Surrogate-model predictions

crystal & theory & remark & work of separation [J/m²] \\
\hline
NdZn(111) [Pm$\bar{3}$m]/Ca$_{4}$As$_{2}$O(101) [I4/mmm] & ML-estimated r²SCAN+rVV10 & this method failed a lab check: work of separation & 1.45 \\